Estimates, from a fitted model

compound | ML-estimated average atomic volume [Å³]
Dy9Am5Fe2O9 is 18.1
CsUTeClO5 is 21
SrTh2H14N2 is 10.6
NaUH2I2O9 is 14.4
Na2ThTe3O12 is 13.2
K2U3Mo2O14 is 16.0
MoNp3 is 21
URhAl4 is 17.5
BPaO4 is 11.4
NpNaAs5FO12 is 15.4
U8Si10Ni7 is 16.9
ZnCd(SeThN)4 is 21
RbU2O6 is 16.9
UTlRh2 is 18.4
NpGe is 23
Na7NpP4 is 23